Throughout this document, values are a machine-learned model's estimates of what the named functional would produce, not calculations or measurements. Some random noise has been added.

[ML-predicted r2SCAN meta-GGA] The dopant segregation energy (positive if the dopant prefers the semiconductor interior to every interface site) for a substitutional In atom at the interface that SiGe$_3$(001) forms with amorphous Al$_{0.7}$Ca$_{0.3}$O$_{1.35}$ (remark: an idealized interface; a learned potential made the glass) is -0.7 eV.
Next is an interstitial Pd atom in the interfacial region of Sc$_2$Pt/Si(111) (remark: an idealized interface), where ML-predicted r2SCAN meta-GGA puts the dopant segregation energy at about -1.3 eV.
Here the binding energy (neutral defects, energy cost of separating the pair) for the complex formed by an interstitial Cl atom and substitutional As in elemental silicon is given by ML-predicted HSE06 hybrid DFT as 1.4 eV.
Note on Na(110) on TiO2-ended SrTiO$_3$(001) with a sheet density of 1.3e15 Mg atoms per cm² between them (remark: not checked against measurements): relaxed separation energy per unit area with ML-predicted r2SCAN meta-GGA is 0.54 J m⁻².
